| Crystal | Space group | Theory | Result |
|---|---|---|---|
| CsI6SnY | P312, trigonal | ML-r2SCAN+rVV10 | mh* 8 m0 |
| C2H3O7PTe | P2_1/c, monoclinic | ML-r2SCAN+rVV10 | mh* 4 m0 |
| BaGaLaO6Ti | F-43m, cubic | an ML model of a calculation of effective masses (r2SCAN on HSE06's structure, without spin-orbit coupling) | ⟨mh*⟩ 1.8 m0 |
| AgCa2F6 | P-1, triclinic | ML-r²SCAN | mh* 8 m0 |
| C13H5Cl4N2S | P-1, triclinic | ML-r2SCAN+rVV10 | mh* 5 m0 |
| Cl8Cs3Na3Zr | R-3m, rhombohedral | ML-r2SCAN+rVV10 | mh* 8 m0 |
| Nd2O2S | P-3m1, trigonal | ML-r2SCAN, averaged at 300 K, over all directions | ⟨mh*⟩ 1.2 m0 |
| Ag2AlBS4 | I-4, tetragonal | ML-r²SCAN | mh* 1.4 m0 |
| Cs2WCl2F4 | C2/m | ML-r2SCAN+U | mh* 23 m0 |
| Pr(NH2SO3)3·2H2O | P-1, triclinic | ML-r2SCAN+rVV10 | mh* 19 m0 |
| O3RhSm | Imm2, orthorhombic | ML-r²SCAN | mh* 2.0 m0 |
| Ag2Rb2Se4Th | C2/m, monoclinic | ML-r2SCAN+rVV10 | mh* 0.9 m0 |
| CoH6K2Li | Cc, monoclinic | ML-r2SCAN+rVV10 | mh* 48 m0 |
| Fr2CdSe2 | I-4 | ML-r²SCAN | mh* 2.3 m0 |
| H4N8O8Tl2 | C2/c, monoclinic | ML-r2SCAN+rVV10 | mh* 6 m0 |
| Ca3Se4Sn | Pm-3m, cubic | ML-r2SCAN+rVV10 | mh* 0.12 m0 |
| AlF4Tl | P-1, triclinic | ML-r²SCAN | mh* 2.5 m0 |
| InO14Pb4Y3 | R-3m, rhombohedral | ML-r²SCAN | mh* 1.8 m0 |
| Cs2K9Rb4I3O18 | P1 | ML-r²SCAN | mh* 19 m0 |
| NH4LuP2O7 | P21/c | ML-r²SCAN | mh* 14 m0 |
| BiTi(PO4)3 | I4/m | ML-r2SCAN+U | mh* 6 m0 |
| C10H10Br6N2O2U | P-1, triclinic | ML-r2SCAN+rVV10 | mh* 9 m0 |
| O5Sn3V | Pmmn, orthorhombic | ML-r²SCAN | mh* 5 m0 |
| Cd4OF6 | P-3c1 | ML-r²SCAN | mh* 8 m0 |